# ML estimates for known or invented materials

amorphous TiNbIn (atomic ratio Ti:Nb:In = 42:40:18) by ML-r2SCAN (remark: a learned potential made the glass) -> formation energy 0.10 eV/atom
amorphous La$_{31.6}$Ga$_{4.8}$Al$_{3.6}$O$_{60}$ by an ML model of a learned potential -> density 5.60 g/cm³
cubic Bi$_4$Au$_3$Pr$_3$ (space group I$\bar{4}$3d) by ML-r2SCAN, quasi-harmonic to first order -> mean linear thermal expansion at 300 K by r2SCAN 14.4 10⁻⁶/K
Sr0.5Ca0.5Hf0.25Sn0.75O3/NaTa0.5Sb0.5O3 on BaSnO3(001) by an ML model of a dielectric-dependent hybrid+SOC (remark: this method failed a lab check) -> hole barrier from the first layer into the second -0.25 eV
Sc6Mn3Be3Sn3Ge (space group C2), neutral Sn vacancy, Sn-rich by ML-r2SCAN -> formation energy 3.16 eV
rhombohedral RbHoO$_2$ (0001) grown on ferroelectric orthorhombic ZrO$_2$ (210) by ML-r2SCAN+rVV10 with HSE06 band edges (remark: 4f levels left out) -> valence offset (film less substrate) 4.22 eV
hexagonal Au$_3$Ir$_2$ (space group P6$_3$/mmc) by ML-PBEsol+SOC -> resistivity at 300 K 14.1 μΩ cm
amorphous Si–Ta–Al–O–N (16.4 at.% Si, 14.2 at.% Ta, 5 at.% Al, 41.9 at.% O and 22.6 at.% N) by ML-HSE06 (remark: a learned potential made the glass) -> predicted gap with tail states 3.39 eV